The following values are all machine-learning estimates of the named functional's results, rather than calculations or measurements. Some random noise has been added.

The value we adopt for the ML-estimated r²SCAN+rVV10 relaxed film-substrate work of separation of Li2O (111) (antifluorite structure) covered first with 6.2 atoms of O per square nanometre and then with Rh (111) (remark: this method failed a lab check: a work of adhesion's change between two substrates) is about 0.76 J m⁻².
For Cr (110) on TiB (101) (FeB structure) with N at an areal density of 2.9 nm^-2 between them (remark: not checked against measurements), the relaxed work of separation (impurity left on the energetically preferred surface) at the ML-estimated DFT-r2SCAN level of theory is 3.4 J m⁻².
For a system consisting of Cu (001) deposited over 10.5 atoms of N per square nanometre on TiSi-ended Ti5Si3 (0001) (Mn5Si3 structure) (remark: this method has passed no lab check, and failed one on pairs that react), the ML-estimated r²SCAN+rVV10 relaxed work of separation (cost per unit area of detaching the film, with the impurity on the more favourable face) is 1.60 J m⁻².
As for NiSi (011) (MnP structure) covered first with Cl impurities at 6.0e14 cm⁻² and then with Cu (111) (remark: this method has passed no lab check, and failed one on pairs that react), the work of separation (relaxed, with the impurity staying on whichever surface gives the lower energy) with ML-estimated r²SCAN+rVV10 comes out at about 0.5 J m⁻².
Density functional theory with ML-estimated DFT-r2SCAN puts the relaxed work of separation for the Mo (110)-on-TiN (110) (rock salt structure) interface carrying Al at an areal density of 7.3 nm^-2 (remark: not checked against measurements) at about 3.2 J m⁻².
ML-estimated DFT-r2SCAN interfacial work of separation for In (101) on Hf-ended SrHfO3 (101) (orthorhombic perovskite structure) with 4.5e14 F atoms per square centimetre trapped beneath the film (remark: not checked against measurements): about 1.08 J m⁻².
Result for In (101) in contact with Sr-ended SrMoO3 (001) (cubic perovskite structure) across an interface containing 1.1e15 C atoms per square centimetre (remark: this method has passed no lab check, and failed one on pairs that react), ML-estimated r²SCAN+rVV10 level, relaxed adhesion energy (work per area to split the interface, minimized over which surface keeps the impurity): 0.39 J m⁻².
Question: For an overlayer of Ti (0001) on CaF2 (111) (fluorite structure) with 11.2 atoms of Si per square nanometre at the buried interface (remark: this method failed a lab check: a work of adhesion's change between two substrates), what is the relaxed work of separation (cost per unit area of detaching the film, with the impurity on the more favourable face) in ML-estimated r²SCAN+rVV10? Answer: about 0.5 J m⁻².
Here the work of separation (relaxed separated slabs minus the joined interface, per unit area, with the impurity on its preferred side) for Pd (001) on TiN (001) (rock salt structure) with 4.2e14 B atoms per square centimetre where the two meet (remark: this method has passed no lab check, and failed one on pairs that react) is given by ML-estimated r²SCAN+rVV10 as 2.36 J m⁻².
